PaO(CO3)(OH) (No. 9) by ML-r²SCAN+rVV10 => mh 2.76 mₑ
Sr5Te3O14 (No. 8) by ML-HSE06 hybrid DFT => ε_inf 3.28
amorphous Ta36B32Ir32 oxynitride with 31% N by ML-r²SCAN+rVV10 (remark: a learned potential made the glass) => volumetric mass density 7.49 g/cc
YTe2 (Pa-3) by ML-r²SCAN+U+rVV10 => formation enthalpy -1.24 eV per atom
MgZn7O8 (Cm), O vacancy by an ML model of the study of a defect (r²SCAN, against HSE06's band edges) (remark: further charges may be stable) => defect formation energy at mid-gap under the most favorable growth conditions 0.55 eV
AlSb0.3125As0.6875/Al0.1875In0.8125As heterostructure on a (110) GaAs substrate by ML-HSE06 with spin–orbit coupling (remark: this method failed a lab check) => valence band discontinuity ΔEv (positive if higher in the first layer) -0.17 eV
La3CuO5 (No. 62), (101) surface plane by ML-r2SCAN meta-GGA => valence band maximum below the vacuum level 4.05 eV
ScSi2O6 (No. 143) by ML-r2SCAN meta-GGA => B0 55 GPa
Ge2Te3 (No. 1) by ML-r²SCAN+rVV10 => average LTC at 300 K excluding isotope scattering, from r2SCAN Boltzmann transport calculations 0.44 W/m-K
LaCo5Si2 (No. 71), (103) surface plane by ML-r2SCAN meta-GGA => meta-GGA (r2SCAN) adsorption energy for *F -1.74 eV
ZrGe/ZnO (000-1) stack by ML-r²SCAN with HSE06 band edges (remark: this method failed a lab check) => n-SBH 0.17 eV
Cd0.3125Zn0.6875Se/GaSb0.3125P0.6875 heterostructure on a (001) Zn0.5625Mg0.4375Se substrate by ML-HSE06 with spin–orbit coupling (remark: this method failed a lab check) => valence band discontinuity ΔEv (positive if higher in the first layer) -1.05 eV